# Values estimated by a neural network (not simulated directly)

We ran ML-r²SCAN on Cu$_2$Ni$_3$Hf$_2$ in C2/m, no. 12 and found that its interband ε2 (3 eV) is 14.4.
We ran ML-r²SCAN on Sc$_3$Ga$_9$Ni$_8$Rh$_4$ in P4/mmm, no. 123 and found that its interband ε2 (3 eV) is 11.5.
We ran ML-r²SCAN on Y$_9$Mg$_4$In$_2$Ru$_2$ in P4/n, no. 85 and found that its interband ε2 (3 eV) is 12.0.
We ran ML-r²SCAN on Ag$_4$Os$_3$Mo in Pmmm, no. 47 and found that its interband ε2 (3 eV) is 16.9.
We ran ML-r²SCAN on La4Cu7Rh7 in C2/m and found that its interband ε2 (3 eV) is 15.1.
We ran ML-r²SCAN on Sr$_2$PdZnAl$_4$ in I$\bar{4}$, no. 82 and found that its interband ε2 (3 eV) is 12.6.
When Ba$_8$CaMg$_7$Bi$_{28}$Sb$_4$ in P31m, no. 157 is calculated with ML-r2SCAN+rVV10, the interband ε2 (3 eV) is 13.7.
We ran ML-r²SCAN on YbMnBe$_2$Al$_2$Cu$_2$ in Pm, no. 6 and found that its interband ε2 (3 eV) is 12.6.
We ran ML-r²SCAN on Zn10InAgPd4Au4 in P4/mmm and found that its interband ε2 (3 eV) is 8.5.
We ran ML-r2SCAN+rVV10 on Y$_5$AsSe$_4$ in Immm, no. 71 and found that its interband ε2 (3 eV) is 2.18.
We ran ML-r²SCAN on NbYNi$_2$ in Fm$\bar{3}$m, no. 225 and found that its interband ε2 (3 eV) is 16.0.
We ran ML-r²SCAN on Pd$_2$Sn in Fd$\bar{3}$m, no. 227 and found that its interband ε2 (3 eV) is 9.1.
We ran ML-r²SCAN on HfCoRhPt in Pmmm, no. 47 and found that its interband ε2 (3 eV) is 26.2.
When Ca$_3$Ta$_2$Zn$_4$IrRh in Imma, no. 74 is calculated with ML-r²SCAN, the interband ε2 (3 eV) is 11.7.
We ran ML-r²SCAN on Sn$_8$Ir$_8$Pt$_7$Au in I$\bar{4}$m2, no. 119 and found that its interband ε2 (3 eV) is 14.1.
We ran ML-r²SCAN on V$_{16}$Ga$_{24}$Ag$_5$O$_{10}$ in C2/m, no. 12 and found that its interband ε2 (3 eV) is 17.5.
We ran ML-r²SCAN on Cd12Ga9FeSn2 in P4/mmm and found that its interband ε2 (3 eV) is 10.5.
When LaMgSnRu in Pmn2$_1$, no. 31 is calculated with ML-r²SCAN, the interband ε2 (3 eV) is 14.2.
When Sc2Pd3Cu3 in Pmmm is calculated with ML-r²SCAN, the interband ε2 (3 eV) is 16.1.
We ran ML-r²SCAN on YCd2Ni4Pd2 in P1 and found that its interband ε2 (3 eV) is 11.0.
When RhAuZn2 in Fm-3m is calculated with ML-r²SCAN, the interband ε2 (3 eV) is 9.8.
We ran ML-r²SCAN on TiIn$_3$Fe$_4$Au$_8$ in P4/mmm, no. 123 and found that its interband ε2 (3 eV) is 12.3.
We ran ML-r²SCAN on Mn2V4B3C3 in C2/c and found that its interband ε2 (3 eV) is 17.2.
We ran ML-r²SCAN on Cu$_3$NiGe in Cmcm, no. 63 and found that its interband ε2 (3 eV) is 10.4.
When SrMg$_{11}$Pd in C2/m, no. 12 is calculated with ML-r²SCAN, the interband ε2 (3 eV) is 4.98.
We ran ML-r²SCAN on Nd2Nb3SiRu4 in I4/mmm and found that its interband ε2 (3 eV) is 22.4.
We ran ML-r²SCAN on CsCo43NiIr in P42/mnm and found that its interband ε2 (3 eV) is 14.0.
When YZrMn$_4$As$_4$ in P4/mmm, no. 123 is calculated with ML-r²SCAN, the interband ε2 (3 eV) is 12.2.
When V$_3$W$_2$Mo in Cmmm, no. 65 is calculated with ML-r²SCAN, the interband ε2 (3 eV) is 21.5.
We ran ML-r²SCAN on CaBiMgO$_4$ in Imma, no. 74 and found that its interband ε2 (3 eV) is 1.00.
We ran ML-r²SCAN on Y3NbCr4Fe6 in I4/m and found that its interband ε2 (3 eV) is 16.9.
We ran ML-r²SCAN on Zr$_3$Ni$_3$SbAs$_2$ in P$\bar{6}$2m, no. 189 and found that its interband ε2 (3 eV) is 15.6.